Estimates for ideal, clean interfaces

orthorhombic FeB(210)/bcc Na(100); ML-r2SCAN+rVV10; work of separation 1.2 J/m²
TiAl(101) on a ZrSi(210) (FeB structure) substrate; ML-r2SCAN+rVV10 (remark: this method has passed no lab check, and failed one on pairs that react); work of separation 3.1 J/m²
I4/mmm La2O2Te(103) on R-3m KYS2(10-14); ML-r2SCAN+rVV10; work of separation 1.1 J/m²
Pnnm CuSe2(101) on P42/mnm RuO2(110); ML-r2SCAN+rVV10; work of separation 1 J/m²
Pm-3m PrMg(110) on P4/mmm MnIr(110); ML-r2SCAN+rVV10; work of separation 3.1 J/m²
Pnma NiGe(101) on C2/m Ni3Sn4(100); ML-r2SCAN+rVV10; work of separation 2.9 J/m²
tetragonal MoSi<sub>2</sub>(110)/orthorhombic InS(100); ML-r2SCAN+rVV10 (remark: this method failed a lab check: work of separation); work of separation 1.2 J/m²
Ga(010) on a TiB(210) (FeB structure) substrate; ML-r2SCAN+rVV10 (remark: this method has passed no lab check, and failed one on pairs that react); work of separation 2.9 J/m²
orthorhombic ScGe<sub>2</sub>(010)/cubic ScAuSn(110); ML-r2SCAN+rVV10 (remark: this method failed a lab check: work of separation); work of separation 2.2 J/m²
F-43m LiZnP(110) on Fm-3m Rb2Se(111); ML-r2SCAN+rVV10; work of separation 0.3 J/m²
F-43m ZnS(111)A on P-3m1 Pr2O3(0001); ML-r2SCAN+rVV10; work of separation 1.2 J/m²
R-3m Sb(0001) on Fm-3m HfB12(100); ML-r2SCAN+rVV10; work of separation 1 J/m²